Values estimated by a neural network (not calculations).

- Ti₃HfCu₄O₁₂ in I4mm, copper diffusing interstitially, ion charge: 2, path: the easiest: ML-HSE06 on a learned potential's paths migration barrier 0.58 eV
- NaLiFeF5 in P4/mmm, (301) surface: an ML model of the study of adsorption in HSE06 (starting from r2SCAN's structures) O adsorption energy (HSE06) 3.62 eV
- (110)-oriented Ni₄Ca₃Ge₄ surface in I4̄3m: ML-r2SCAN energy of oxygen adsorption with the regularized-restored SCAN (r²SCAN) functional -1.69 eV
- amorphous HfO₂–crystalline TaZr interface: ML-r2SCAN (remark: a learned potential made the glass) rigid work of separation 3.59 J m-2
- amorphous Fe89B6Co5: ML-r2SCAN (remark: a learned potential made the glass) formation energy relative to the pure elements 0.10 eV/atom
- CaPd₂Sm in Fm3̄m: ML-r2SCAN (remark: 4f levels left out) predicted band gap 0.00 eV
- amorphous Si₀.₈₉Al₀.₁₁O₁.₂₅₁N₀.₄₆₃: an ML model of a learned potential mass density 2.53 g/cm³
- solid solution of calcium in aluminum at a temperature of 500 K: ML-r2SCAN Gibbs free energy of grain boundary segregation -1.11 eV